These calculated values have been blurred a little, so none is exact.

Here the top of the highest hop in which the guest moves for the Sn–vacancy pair moving on the Ni sublattice in orthorhombic nickel monosilicide (Pnma, #62) is given by approximate r²SCAN as about 2.63 eV.
Method: approximate r²SCAN; property: top of the highest hop in which the guest moves; structure: the Mg–vacancy pair moving on the Y sublattice in bixbyite yttrium(III) oxide (Ia$\bar{3}$, #206, q=-4) (remark: The guest and the vacancy have formal charges of one sign, so they may repel, and be kept together only by the definition); value: about 1.71 eV.
For the Cl–vacancy pair moving on the O sublattice in bixbyite scandium(III) oxide (Ia$\bar{3}$, #206, q=+1) (remark: At the lowest form or the saddle a carrier is only weakly bound, and spreads over much of the supercell), the top of the highest hop in which the guest moves expected from approximate HSE06 is 1.8 eV.
Estimated top of the highest hop in which the guest moves for the Al–vacancy pair moving on the B sublattice in zinc-blende boron monoarsenide (F$\bar{4}$3m, #216, q=-3) (remark: The r2SCAN search in 216 sites also met a path whose top is at only about 3.4 eV) (approximate r²SCAN): about 1.1 eV.
This section concerns the Sn–vacancy pair moving on the C sublattice in diamond-cubic carbon (Fd$\bar{3}$m, #227, q=-2) (remark: r2SCAN's barrier changed by -0.90 eV from the smaller supercell to the larger, so it may not be converged in the cell's size), whose top of the highest hop in which the guest moves in approximate HSE06 is about 9.74 eV.
We consider the Si–vacancy pair moving on the Ti sublattice in anatase titania (I4$_1$/amd, #141, q=-4), for which the approximate HSE06 top of the highest hop in which the guest moves is 1.46 eV.
The approximate r²SCAN result for the top of the highest hop in which the guest moves of the C–vacancy pair moving on the O sublattice in zircon-type hafnium orthosilicate (I4$_1$/amd, #141, q=-2) (remark: At the highest saddle the closed shell isn't the lowest electronic state) is about 3.6 eV.
Going by approximate r²SCAN, the top of the highest hop in which the guest moves for the S–vacancy pair moving on the O sublattice in α-quartz silicon dioxide (P3$_2$21, #154, q=0) (remark: At the highest saddle the closed shell isn't the lowest electronic state) should be about 4.40 eV.
The entry for the Al–vacancy pair moving on the Nb sublattice in bcc niobium metal (Im$\bar{3}$m, #229) records the approximate r²SCAN top of the highest hop in which the guest moves as about 1.02 eV.
The top of the highest hop in which the guest moves for the W–vacancy pair moving on the Ta sublattice in bcc tantalum metal (Im$\bar{3}$m, #229), according to approximate r²SCAN, is 2.0 eV.
For the Pt–vacancy pair moving on the Ta sublattice in WC-type tantalum mononitride (P$\bar{6}$m2, #187), approximate r²SCAN gives the top of the highest hop in which the guest moves as about 2.87 eV.
Approximate HSE06 predicts the top of the highest hop in which the guest moves for the N–vacancy pair moving on the O sublattice in bixbyite indium sesquioxide (Ia$\bar{3}$, #206, q=+1) to be about 1.37 eV.
Density functional theory with approximate r²SCAN puts the top of the highest hop in which the guest moves for Ni migration by the vacancy mechanism in ZnS (F-43m, zinc-blende, on Zn's site, paired with a vacancy of Zn, charge -2, unpaired electrons: 2) at 1.35 eV.
The value we adopt for the approximate r²SCAN top of the highest hop in which the guest moves of N migration by the vacancy mechanism in Y2O3 (Ia-3, bixbyite, on O's site, paired with a vacancy of O, charge -1) (remark: At the highest saddle the closed shell isn't the lowest electronic state) is about 2.2 eV.
The top of the highest hop in which the guest moves for the In–vacancy pair moving on the Ca sublattice in fluorite-type calcium difluoride (Fm$\bar{3}$m, #225, q=-1), according to approximate HSE06, is 2.47 eV.
We report the approximate r²SCAN top of the highest hop in which the guest moves for the Y–vacancy pair moving on the In sublattice in bixbyite indium sesquioxide (Ia$\bar{3}$, #206, q=-3) as 2.47 eV.
